crystal; space group; method; result
tetragonal NaVO₃; P4mm, tetragonal; ML-r²SCAN + spin-orbit coupling; r²SCAN energy gap with spin-orbit interaction 1.96 eV
orthorhombic CaGa₂O₄; Cccm, orthorhombic; ML-r²SCAN + spin-orbit coupling; CB spin splitting 0.0 meV